Estimates, from a fitted model

# ML-estimated fundamental band gap [electron-volts]; ML-estimated Young's modulus [GPa]; ML-estimated Debye temperature [kelvin]; ML-estimated formation enthalpy per atom [eV/atom]; ML-estimated highest phonon frequency [cm⁻¹]
I1 O1 Si2 is 1.83 42 226 -0.9 930
Cd1 K1 La1 Se3 is 2.61 38 180 -1.6 204
Hg1 Rb2 Si1 Te4 (I-42m, No. 121) is 1.39 21 125 -0.63 355
Nb₃Cl₀.₀₅Br₇.₉₅ is 0.36 39 180 -1.1 321
Al6 Cd1 Co3 Mg5 O18 is 3.79 220 671 -2.9 761
Zn₀.₇₆Hg₀.₂₄Te is 1.29 55 195 -0.47 189
SrSnS₂.₇Se₀.₃ is 1.91 61 263 -1.3 347
S11 Tl4 V2 is 1.52 27 165 -0.49 520
Al0.9Mn0.1N is 5.06 280 830 -1.6 826
InFeAg2S4 is 1.53 45 217 -0.48 337
Ho₀.₉₉Sm₀.₀₁FWO₄ is 4.08 120 329 -3.1 977
Gd1 Li1 S2 is 3.37 73 298 -2.1 321
Cl1 Sb1 Te1 is 1.37 31 163 -0.45 224
SrLa2Co10O19 is 0.71 210 516 -1.8 701
O12 Te2 Y5 is 3.91 150 427 -3.1 777
Eu2 F3 I1 (P-3m1, No. 164) is 3.22 54 216 -3.6 289